Estimates from a network trained on simulations for materials that may not exist (not calculations):

With ML-r2SCAN+rVV10, we obtain for 1L-MoSe2/Pt(111) a unrelaxed work of separation of 1.09 J/m².
With ML-r2SCAN+rVV10, we obtain for 1L-PtTe2/Ru(10-10) a unrelaxed work of separation of 2.34 J/m².
With ML-r2SCAN+rVV10, we obtain for 1L-SnO/TaC(100) a unrelaxed work of separation of 0.74 J/m².
With ML-r2SCAN+rVV10, we obtain for 1L-BiOCl/ZrTe2 a unrelaxed work of separation of 0.21 J/m².
With ML-r2SCAN+rVV10, we obtain for monolayer BiOI on TiSe2 a unrelaxed work of separation of 0.24 J/m².
Calculations on 1L-MoSSe (S side down)/Mo(100) with ML-r2SCAN+rVV10 yield a unrelaxed work of separation of 2.81 J/m².
With ML-r2SCAN+rVV10, we obtain for monolayer BiOBr on IrTe2 a unrelaxed work of separation of 0.23 J/m².
With ML-r2SCAN+rVV10, we obtain for monolayer SnO on graphite a unrelaxed work of separation of 0.22 J/m².
Calculations on 1L-GeSe/Sb(0001) with ML-r2SCAN+rVV10 yield a unrelaxed work of separation of 0.36 J/m².
With ML-r2SCAN+rVV10, we obtain for 1L-SnO/Td-WTe2 a unrelaxed work of separation of 0.20 J/m².
With ML-r2SCAN+rVV10, we obtain for 1L-TiS3/Ga(010) a unrelaxed work of separation of 1.04 J/m².
Calculations on monolayer SnO on ZrSiSe with ML-r2SCAN+rVV10 yield a unrelaxed work of separation of 0.34 J/m².